compound, theory, contact potential difference V_CPD [eV]
"Fd-3m SrPd2(100) deposited on Pmmn RuB2(110), coincidence cell 3", ML-r2SCAN+rVV10, -1.70
Fd-3m NdPt2(100) on I4/m Ti5Se4(110), ML-r2SCAN+rVV10, 0.46
Pnma IrSi(101) deposited on P6/mmm ScB2(10-11), ML-r2SCAN+rVV10, 1.28
Pm-3m Ba3SnO(100) on Fm-3m TiC(100), ML-r2SCAN+rVV10, -1.83